Estimates, from a fitted model

Columns: ML-estimated bulk modulus [GPa]; ML-estimated highest optical phonon frequency [cm-1]
Zr2Tm2Yb3Br3O10: 89, 683
Lu2SrO4: 128, 634
CuSb2F12 [No. 2]: 20.5, 733
Ga4Cd3Cr2S12: 59, 402
CdMg2NaF7: 73, 571
Re3MgN4: 300, 679
TmP: 99, 238
Ca0.96Cd0.04F2: 84, 356
Zn0.8Fe0.2Se: 60, 244
Sn7Ru8La21Ge12: 69, 233
LuSbAs2: 69, 209
NbY5Te5: 62, 214
V0.6H0.4B1.97: 227, 1345
Ga8IrHo2: 92, 254
P2S3: 13.7, 557
InSbO4: 194, 804